Surrogate-model predictions

Q: What does ML-predicted HSE06 give for a nearest-neighbor pair of an extra, interstitial N atom and Br at a Se site in bulk 2H-WSe2?
A: The binding energy of the neutral pair is 1.2 eV.

Task: estimate the ML-predicted HSE06 result for strontium in place of one gallium atom beside carbon substituting for gallium in wurtzite GaN (remark: shallow levels aren't counted).
Answer: +1/0 transition level relative to the CBM (downward) 2.36 eV

Q: What does ML-HSE06 give for interstitial Pt [+2] in InGaAs2 [P-4m2] (ordered zinc-blende)?
A: The migration enthalpy is 0.77 eV.

Task: estimate the estimated r2SCAN result for vacancy-assisted Ru on Si sites (with V_Si) in NiSi2 (fluorite-type).
Answer: migration energy 2.05 eV

Q: What does ML-predicted HSE06 give for the nearest-neighbour configuration of a single Na interstitial and S at a site normally held by O in α-Al2O3?
A: The complex binding energy with E_F at mid-gap is 0.2 eV.

Q: What does ML-estimated HSE06 give for Sc at a site normally held by Si paired with the V_Si defect at nearest-neighbour distance in 3C-SiC (remark: shallow levels aren't counted)?
A: The (-1/-2) level measured from the valence band maximum is 1.95 eV.

Q: What does surrogate HSE06 give for a vacancy on the S sublattice as a nearest neighbour of interstitial Cr in zinc-blende ZnS [F-43m]?
A: The energy lowering upon pairing, v_S(+2) + Cr_i(+1) → v_S–Cr_i(+3) is -0.44 eV.

Task: estimate the ML-estimated HSE06 result for the first-neighbour pair formed by one Ni atom in an interstitial position and substitutional As on the N site in wurtzite AlN [P63mc].
Answer: binding energy (positive if they attract) (As_N(+1) + Ni_i(+1) → As_N–Ni_i(+2)) 0.67 eV

Task: estimate the ML-predicted HSE06 result for a complex of Ga replacing a Ge atom and a Te atom occupying a Ge site in diamond-cubic Ge [Fd-3m].
Answer: binding energy for all-neutral constituents 1.58 eV

Task: estimate the estimated HSE06 result for vacancy-assisted Si on O sites (with V_O) with charge -2 in Y2O3 [Ia-3] (bixbyite).
Answer: migration barrier 3.09 eV

Q: What does estimated HSE06 give for interstitially diffusing F carrying total charge +1 in anatase TiO2?
A: The migration barrier is 1.97 eV.

Task: estimate the ML-estimated HSE06 result for P on the Si sublattice directly beside O at a site normally held by Ge in zinc-blende SiGe [F-43m] (an ordered alloy).
Answer: neutral binding energy 1.37 eV

Q: What does estimated HSE06 give for a Ga vacancy paired with interstitial Fe in zinc-blende GaAs [F-43m] (remark: shallow levels aren't counted)?
A: The transition level above valence band (-1/-2) is 0.6 eV.

Q: What does estimated HSE06 give for Zn substituting for Si paired with an extra, interstitial H atom in beta-Si3N4?
A: The binding energy (Fermi level at the valence band's top) is 0.62 eV.

Task: estimate the ML-estimated HSE06 result for an extra Ni atom between lattice sites immediately neighbouring the Sr-on-Al substitution in zinc-blende AlAs [F-43m] (remark: shallow levels aren't counted).
Answer: transition level for +1/0 relative to the VBM 0.65 eV

Task: estimate the ML-predicted r2SCAN result for the Nb_C–V_C complex in the 0 charge state in C [Fd-3m] (diamond-cubic).
Answer: migration enthalpy 8.97 eV

Q: What does surrogate r2SCAN give for Cr on interstitial sites, q = +1 in polar orthorhombic HfO2?
A: The diffusion barrier is 2.63 eV.

Task: estimate the ML-predicted HSE06 result for H at an interstitial site and an interstitial Cl atom on neighbouring sites in quartz-type GeO2.
Answer: neutral complex dissociation energy 3.43 eV

Task: estimate the ML-estimated HSE06 result for diffusion of interstitial vanadium in β-gallium(III) oxide [C2/m, No. 12] (q = +1).
Answer: migration barrier 0.74 eV

Q: What does surrogate HSE06 give for Fe on the Zr site paired with substitutional Na on the Zr sublattice in HfZrO4 [Pc] (an ordered alloy)?
A: The Fermi-level-dependent binding energy at mid-gap is -0.27 eV.

Q: What does surrogate HSE06 give for a complex of Fe in place of one In atom and Zn replacing a Ga atom in InGaZnO4 [P2/m] (an ordered alloy)?
A: The binding energy, neutral complex from neutral partners is 0.3 eV.

Task: estimate the ML-predicted HSE06 result for a vacant Si site as a nearest neighbour of Te on the O sublattice in alpha-quartz SiO2 [P3221].
Answer: binding energy, neutral complex from neutral partners 8.18 eV

Task: estimate the surrogate HSE06 result for the first-neighbour pair formed by Nb substituting for Ti and Ga occupying one O site in tetragonal SrTiO3 (remark: shallow levels aren't counted).
Answer: ε(+1/0) referenced to the valence band edge 2.4 eV

Task: estimate the surrogate r2SCAN result for interstitial K [+1] in SnO2 [P42/mnm] (rutile).
Answer: energy barrier for diffusion (excluding formation) 0.43 eV

Q: What does surrogate HSE06 give for the Si_Zr-K_i pair in monoclinic ZrO2 (remark: shallow levels aren't counted)?
A: The +1/0 level relative to the VBM is 4.6 eV.

Task: estimate the ML-HSE06 result for interstitial H next to interstitial Mn in zinc-blende InP [F-43m].
Answer: fixed-charge binding energy for H_i(+1) + Mn_i(0) → H_i–Mn_i(+1) 0.72 eV

Q: What does estimated HSE06 give for Sb at a site normally held by La and the As-on-La substitution side by side in hexagonal La2O3?
A: The E_B (neutral) is 0.61 eV.

Task: estimate the ML-predicted HSE06 result for the As-on-Mg substitution immediately neighbouring Ca occupying one Mg site in MgO [Fm-3m].
Answer: charge-conserving binding energy for As_Mg(+3) + Ca_Mg(0) → As_Mg–Ca_Mg(+3) 0.19 eV

Q: What does ML-HSE06 give for a nearest-neighbor pair of interstitial Na and Sr in place of one W atom in bulk 2H-WS2 (remark: shallow levels aren't counted)?
A: The 0/-1 ionization level above the VBM is 0.3 eV.

Task: estimate the estimated HSE06 result for the Co_i-Na_i complex in diamond cubic Si [Fd-3m].
Answer: binding energy associated with Co_i(0) + Na_i(+1) → Co_i–Na_i(+1) 0.11 eV

Task: estimate the ML-predicted HSE06 result for substitutional Sr on the Hf sublattice beside N substituting for O in hafnon, HfSiO4.
Answer: binding energy (attraction positive) for N_O(+4) + Sr_Hf(-1) → N_O–Sr_Hf(+3) 3.68 eV

Task: estimate the estimated HSE06 result for the Cl_S-Si_Mo pair in bulk 2H-MoS2 (remark: shallow levels aren't counted).
Answer: transition level for 0/-1 relative to the VBM 0.26 eV